Please note that all values here are machine-learned estimates of the indicated method's results, not actual calculations or measurements. Some random noise has been added.

Entry for one vanadium atom in an interstitial position and the Hf_i defect in adjacent positions in the θ-Al2O3 lattice (remark: all defects neutral): estimated HSE06 binding energy = 0.83 eV.
If you need the binding energy for rutile SnO2 containing one P atom in place of a host Sn atom and interstitial Zr as nearest neighbours (remark: all defects neutral), estimated HSE06 gives 2.7 eV.
If estimated HSE06 is used for a single Pd atom replacing Zn immediately neighbouring a vacancy left by a missing Zn atom in zinc-blende ZnS, the resulting pair binding energy (neutral charge states, negative if unbound) is 2.8 eV.
The entry for Ti occupying one Si site and P substituting for Si side by side in 3C-SiC records the estimated HSE06 pair binding energy (energy of the isolated neutral defects minus that of the neutral pair) as about 1.0 eV.
With the estimated HSE06 functional, the binding energy for substitutional Br on the O site and the Ba_Ge substitutional defect on neighbouring sites in rutile GeO2 (remark: all defects neutral) works out to 3.82 eV.
In estimated HSE06, the defect-pair binding energy (all species neutral, positive for attraction) associated with the 1NN complex of substitutional Be on the Te site with H substituting for Mo in monolayer MoTe2 is 2.6 eV.
Note on a single Fe atom replacing Sn directly beside an extra H atom between lattice sites in rutile SnO2: pair binding energy (neutral charge states, negative if unbound) with estimated HSE06 is about 2.6 eV.
The table lists the estimated HSE06 defect-defect binding energy for rutile TiO2 containing N at a site normally held by O and Hf on the Ti sublattice as nearest neighbours (remark: all defects neutral) as about 0.0 eV.
Result for the first-neighbour pair formed by the Cl_i defect and one Mg atom in place of a host Ti atom in TiO2 (P42/mnm), estimated HSE06 level, binding energy (cost of moving the two defects far apart, all species neutral): 1.6 eV.
With the estimated HSE06 functional, the neutral-state binding energy for C at a site normally held by Mo directly beside As on the Mo sublattice in monolayer MoTe2 works out to 1.1 eV.
Within the estimated HSE06 approximation, the complex binding energy (sum of the two neutral formation energies minus that of the neutral pair) for a vacant O site and the Cd_Ce substitutional defect side by side in CeO2 (Fm-3m) takes the value about 2.74 eV.
The entry for a complex of the Ag_i defect and Sr substituting for Y at nearest-neighbour separation in bixbyite Y2O3 records the estimated HSE06 defect-pair binding energy (all species neutral, positive for attraction) as 5.13 eV.
For the nearest-neighbour pair of substitutional Ag on the B site and the Bi-on-N substitution in cubic BN, estimated HSE06 gives the neutral-state binding energy as about 1.7 eV.
Note that the estimated HSE06 pairing energy (isolated neutral defects minus neutral pair, positive if bound) for interstitial W and Sr substituting for Al in adjacent positions in the rhombohedral LaAlO3 lattice is 4.9 eV.
We report the estimated HSE06 defect-defect binding energy for an interstitial Au atom and P occupying one Hf site in adjacent positions in the HfO2 (Pca21) lattice (remark: all defects neutral) as 5.17 eV.
Using estimated HSE06, we find that the defect-pair binding energy for Si occupying one O site immediately neighbouring Ni on the Zn sublattice in wurtzite ZnO (remark: all defects neutral) is 3.85 eV.
The table lists the estimated HSE06 binding energy (energy released when two neutral defects form a neutral pair) for a pair of adjacent defects in monolayer MoSe2 comprising an extra W atom on the monolayer and an extra Ru atom on the monolayer as 2.9 eV.
Here the complex binding energy (sum of the two neutral formation energies minus that of the neutral pair) for the nearest-neighbour pair of the B-on-Zr substitution and one Cl atom in place of a host O atom in monoclinic ZrO2 is given by estimated HSE06 as 5.1 eV.
